Learned estimates of DFT results for materials that may not exist (not first-principles results).

When Ca5AgTe4 in #87 is calculated with ML-r²SCAN+rVV10, the unscreened free-carrier plasma energy ħω_p is 1.60 eV.
When Cu2GeZn in #1 is calculated with ML-DFT-r2SCAN, the unscreened free-carrier plasma energy ħω_p is 5.56 eV.